Rough figures, taken from calculations and perturbed at random.

The approximate DFT-r2SCAN data give the lowest obtained energy ΔE_min at 3.64 Å defect spacing and charge +1, measured from the closest-pair configuration for the Sc_Al–S_N complex in wurtzite AlN (P63mc, No. 186) as 0.0 eV.
System: the F_O–Be_Ga complex in β-Ga2O3 (C2/m, No. 12); functional: approximate DFT-r2SCAN; lowest obtained energy ΔE_min at 3.55 Å defect spacing and charge 0, measured from the closest-pair configuration: 0.7 eV.
Q: What is the approximate DFT-r2SCAN lowest obtained energy ΔE_min at 3.08 Å defect spacing and charge -1, measured from the closest-pair configuration for the C_N–B_Al complex in wurtzite AlN? A: 0.8 eV.
If you need the lowest obtained energy ΔE_min at 3.73 Å defect spacing and charge 0, measured from the closest-pair configuration for the V_O–Ba_Hf complex in baddeleyite-type HfO2, approximate DFT-r2SCAN gives about 2.38 eV.
We report the approximate DFT-r2SCAN lowest obtained energy ΔE_min at 4.71 Å defect spacing and charge 0, measured from the closest-pair configuration for the Ga_Ge–Bi_Ge complex in diamond-cubic Ge as 0.34 eV.
In this work, the lowest obtained energy ΔE_min at 3.22 Å defect spacing and charge +2, measured from the closest-pair configuration for the Ge_Al–F_O complex in sapphire (Al2O3) at the approximate DFT-r2SCAN level is about 0.00 eV.
[approximate DFT-r2SCAN] The lowest obtained energy ΔE_min at 5.35 Å defect spacing and charge -2, measured from the closest-pair configuration for Ge on Y's site next to a vacancy of Y in cubic Y2O3 (Ia-3) is 0.58 eV.
Property: lowest obtained energy ΔE_min at 3.85 Å defect spacing and charge 0, measured from the closest-pair configuration; system: the N_Si–Ga_Si complex in diamond cubic Si (Fd-3m, No. 227); approximate DFT-r2SCAN value: 0.96 eV.
Within approximate DFT-r2SCAN, the lowest obtained energy ΔE_min at 3.53 Å defect spacing and charge +2, measured from the closest-pair configuration for the Hf_Ga–Cl_O complex in monoclinic Ga2O3 comes to -0.52 eV.
Method: approximate DFT-r2SCAN; property: lowest obtained energy ΔE_min at 4.49 Å defect spacing and charge +2, measured from the closest-pair configuration; structure: the Si_Ga–F_O complex in beta-Ga2O3; value: about -0.5 eV.
Density functional theory with approximate DFT-r2SCAN puts the lowest obtained energy ΔE_min at 4.54 Å defect spacing and charge -4, measured from the closest-pair configuration for the Ca_Hf–Ba_Hf complex in monoclinic HfO2 (P21/c, No. 14) at -0.1 eV.
For the Zr_Al–N_O complex in α-Al2O3 (R-3c, No. 167), the approximate DFT-r2SCAN lowest obtained energy ΔE_min at 4.16 Å defect spacing and charge 0, measured from the closest-pair configuration is 0.5 eV.
